| Crystal | Functional | Remark | Static dielectric constant |
|---|---|---|---|
| amorphous Ta-Y-O (cation ratio Ta:Y = 67:33) | ML-r²SCAN | a learned potential made the glass | 18.8 |
| amorphous Hf-Al-Si-O (cation ratio Hf:Al:Si = 50:46:4) | ML-r²SCAN | a learned potential made the glass | 13.7 |
| amorphous Hf16.9Al14.9Si8.5O32.8N26.9 | ML-r²SCAN | a learned potential made the glass | 14.6 |
| amorphous Zr-Al-Hf-O (cation ratio Zr:Al:Hf = 46:36:18) | ML-r²SCAN | a learned potential made the glass | 17.7 |
| amorphous In-Lu-Zr-O (cation ratio In:Lu:Zr = 60:23:17) | ML-r²SCAN | a learned potential made the glass | 17.3 |
| amorphous Sn-Na-Ga-Zn-O (cation ratio Sn:Na:Ga:Zn = 48:22:21:9) | ML-r²SCAN | a learned potential made the glass | 12.7 |
| amorphous tin-arsenic-selenium (39 at.% Sn, 27 at.% As and 34 at.% Se) | ML-r²SCAN | a learned potential made the glass | 29.5 |
| amorphous Hf16.9Zr16.1La5.4O36.3N25.2 | ML-r²SCAN | a learned potential made the glass | 26.1 |
| amorphous Ti-doped P2O5 (6 cation % Ti) | ML-r²SCAN | a learned potential made the glass | 6.13 |
| amorphous Si-Sr-Ca-O (cation ratio Si:Sr:Ca = 49:37:14) | ML-r²SCAN | a learned potential made the glass | 9.1 |
| amorphous silicon-arsenic-selenium (16 at.% Si, 23 at.% As and 61 at.% Se) | ML-r²SCAN | a learned potential made the glass | 7.8 |
| amorphous Ge37Si26Sb8Se29 | ML-r²SCAN | a learned potential made the glass | 17.1 |
| amorphous La-Zr-Nb-Hf-O (cation ratio La:Zr:Nb:Hf = 67:15:14:4) | ML-r²SCAN | a learned potential made the glass | 25.2 |
| amorphous Ni72Ti21Te7 oxide | ML-r²SCAN | a learned potential made the glass | 16.3 |
| amorphous IGTO (Ga:In:Sn = 59:37:4) | ML-r²SCAN | a learned potential made the glass | 13.4 |
| amorphous As50In19Al18Hf13 oxide | ML-r²SCAN | a learned potential made the glass | 10.5 |